## SrS (space group Fm-3m), Li on Sr's site
ML-HSE results
remark: further charges may be stable
(0/-1) charge transition level above the VBM: 0.5 eV

## Zn$_{2}$NF (space group I4$_{1}$/amd), S replacing F
ML-r²SCAN with HSE06 band edges results
remark: further charges may be stable
(0/-1) charge transition level above the VBM: 0.7 eV

## Tb$_{3}$CuSiSe$_{7}$ (space group P6$_{3}$), N replacing Se
ML-r²SCAN with HSE06 band edges results
remark: further charges may be stable; 4f levels left out
(0/-1) charge transition level above the VBM: 0.3 eV

## BaAsSe$_{3}$ (space group P2$_{1}$/c), F replacing Se
ML-r²SCAN+rVV10 with HSE06 band edges results
remark: further charges may be stable
(0/-1) charge transition level above the VBM: 1.0 eV

## lanthanum titanium scandium oxide (LaTiScO$_{5}$) (space group P3$_{1}$), Sc-on-Ti antisite
ML-r²SCAN with HSE06 band edges results
remark: further charges may be stable
(0/-1) charge transition level above the VBM: 0.9 eV

## SrYSbTe (space group R3m), Sb-on-Te antisite
ML-HSE results
remark: further charges may be stable
(0/-1) charge transition level above the VBM: 0.0 eV

## AcSiSe$_{3}$ (space group P2$_{1}$/c), interstitial Cu
ML-DD-RSH-CAM results
remark: further charges may be stable
(0/-1) charge transition level above the VBM: 2.9 eV

## Ba2Lu3ZrH3O9 (space group Cc), Ba vacancy
ML-HSE results
remark: further charges may be stable
(0/-1) charge transition level above the VBM: 0.9 eV

## Ba2MgGe2O7 (space group P-421m), Te on O's site
ML-DD-RSH-CAM results
remark: further charges may be stable
(0/-1) charge transition level above the VBM: 6.7 eV

## NiAs$_{2}$O$_{4}$ (space group P2$_{1}$/c), Cl replacing O
ML-HSE results
remark: further charges may be stable
(0/-1) charge transition level above the VBM: 3.3 eV

## As (space group Fd-3m), O on a lattice site
ML-r²SCAN results
remark: further charges may be stable
(0/-1) charge transition level above the VBM: 0.5 eV

## ScAlTeO$_{6}$ (space group P-31c), Sb replacing Te
ML-HSE results
remark: further charges may be stable
(0/-1) charge transition level above the VBM: 0.8 eV

## AgNiSbS$_{3}$ (space group P2$_{1}$2$_{1}$2$_{1}$), Cl replacing S
ML-r²SCAN with HSE06 band edges results
remark: further charges may be stable
(0/-1) charge transition level above the VBM: 1.5 eV

## copper indium zirconium selenide (CuInZrSe$_{3}$) (space group Cmcm), Nb replacing Zr
ML-r²SCAN with HSE06 band edges results
remark: further charges may be stable
(0/-1) charge transition level above the VBM: 0.7 eV

## Al$_{2}$Si$_{2}$O$_{7}$ (space group C2/c), N replacing O
ML-r²SCAN with HSE06 band edges results
remark: further charges may be stable
(0/-1) charge transition level above the VBM: 3.1 eV

## dysprosium molybdenum oxide (Dy$_{6}$MoO$_{12}$) (space group R-3), interstitial O
ML-r²SCAN with HSE06 band edges results
remark: further charges may be stable; 4f levels left out
(0/-1) charge transition level above the VBM: 1.9 eV

## silver gallium aluminum oxide (Ag$_{2}$GaAlO$_{4}$) (space group P-3m1), Mg replacing Al
ML-r²SCAN with HSE06 band edges results
remark: further charges may be stable
(0/-1) charge transition level above the VBM: 0.3 eV

## Cu2BeSnS4 (space group I-42m), F on S's site
ML-HSE results
remark: further charges may be stable
(0/-1) charge transition level above the VBM: 0.6 eV

## silver indium tungsten oxide (AgInW$_{2}$O$_{8}$) (space group P2/c), Nb replacing O
ML-r²SCAN with HSE06 band edges results
remark: further charges may be stable
(0/-1) charge transition level above the VBM: 2.3 eV

## BaGeTeO$_{6}$ (space group P312), P replacing Te
ML-HSE results
remark: further charges may be stable
(0/-1) charge transition level above the VBM: 1.7 eV

## lanthanum yttrium oxide (La$_{3}$YO$_{6}$) (space group R-3), F replacing O
ML-HSE results
remark: further charges may be stable
(0/-1) charge transition level above the VBM: 5.3 eV

## ZnGaGeN$_{3}$ (space group P2$_{1}$), vacancy on the N sublattice
ML-r²SCAN with HSE06 band edges results
remark: further charges may be stable
(0/-1) charge transition level above the VBM: 3.1 eV

## M-LiTa$_{3}$O$_{8}$, vanadium replacing Ta
ML-r²SCAN with HSE06 band edges results
remark: further charges may be stable
(0/-1) charge transition level above the VBM: 2.9 eV

## CdZn$_{4}$Se$_{4}$S (space group Imm2), Li replacing Cd
ML-DD-RSH-CAM results
remark: further charges may be stable
(0/-1) charge transition level above the VBM: 0.3 eV

## strontium bismuth scandium oxide (Sr$_{2}$BiScO$_{6}$) (space group P2$_{1}$/c), Al replacing Sc
ML-HSE results
remark: further charges may be stable
(0/-1) charge transition level above the VBM: 3.7 eV

## YScO$_{2}$(O$_{2}$) (space group Cm), C replacing O
ML-HSE results
remark: further charges may be stable
(0/-1) charge transition level above the VBM: 3.7 eV

## Sr$_{3}$Ga$_{3}$SbSi$_{2}$O$_{14}$ (space group P321), Co replacing Ga
ML-HSE results
remark: further charges may be stable
(0/-1) charge transition level above the VBM: 3.0 eV

## calcium aluminum telluride (CaAl$_{2}$Te$_{4}$) (space group P4/nbm), Li replacing Ca
ML-r²SCAN+rVV10 with HSE06 band edges results
remark: further charges may be stable
(0/-1) charge transition level above the VBM: 0.1 eV

## hafnium oxide (HfO$_{2}$) (space group Pca2$_{1}$), Nb replacing Hf
ML-HSE results
remark: further charges may be stable
(0/-1) charge transition level above the VBM: 4.2 eV

## zinc gallium telluride (ZnGa$_{2}$Te$_{4}$) (space group I-4), Te-on-Ga antisite
ML-r²SCAN+rVV10 with HSE06 band edges results
remark: further charges may be stable
(0/-1) charge transition level above the VBM: 1.0 eV

## SiSe$_{2}$ (space group P2$_{1}$/c), N replacing Se
ML-HSE results
remark: further charges may be stable
(0/-1) charge transition level above the VBM: 0.8 eV

## Al$_{5}$As$_{3}$Te$_{3}$ (space group Pmm2), As-on-Te antisite
ML-r²SCAN with HSE06 band edges results
remark: further charges may be stable
(0/-1) charge transition level above the VBM: 0.4 eV